Estimated by a model fitted to DFT

Within surrogate DFT-HSE06, a vacancy of In next to interstitial Li in bixbyite In2O3 (space group Ia-3) is found to have an association energy (> 0 is attractive) for (Vac_In-Li_i)^{2-} from Vac_In^{3-} + Li_i^{+} of 2.63 eV.
Within ML-DFT-HSE06, Vac_Zn-mediated Si_Zn diffusion in zinc-blende SZn (charge state 0) is found to have a migration barrier of 2.16 eV.
The oxygen–copper complex (O_i–Cu_Zn) in B4 OZn was studied in estimated DFT-HSE06, where its association energy (> 0 is attractive) for neutral pair from neutral constituents equals 0.38 eV.
Within surrogate DFT-HSE06, Zr on In's site next to interstitial Cr in CuAu-I ordered InGaAs2 (space group P-4m2) (an ordered alloy) is found to have an association energy (> 0 is attractive) for (Zr_In-Cr_i)^{0} from Zr_In^{+} + Cr_i^{+} + 2 e⁻ of -0.03 eV.
Within ML-DFT-HSE06, iron hopping between interstitial positions in rhombohedral AlLaO3 (charge state +3) is found to have a migration barrier of 2.1 eV.
The hafnium–bromine complex (Hf_Al–Br_N) in 2H-AlN was studied in ML-estimated DFT-HSE06, where its association energy (> 0 is attractive) for (Br_N-Hf_Al)^{2+} from Br_N^{+} + Hf_Al^{+} equals 0.02 eV.
Within ML-predicted DFT-HSE06, interstitial C next to interstitial Co in α-Al2O3 (space group R-3c) is found to have an association energy (> 0 is attractive) for (C_i-Co_i)^{4+} from C_i^{2+} + Co_i^{2+} of -1.03 eV.
The phosphorus–gallium complex (P_Mo–Ga_Mo) in 2H-MoS2 was studied in surrogate DFT-HSE06, where its association energy (> 0 is attractive) for (Ga_Mo-P_Mo)^{3-} from Ga_Mo^{2-} + P_Mo^{-} equals -0.33 eV.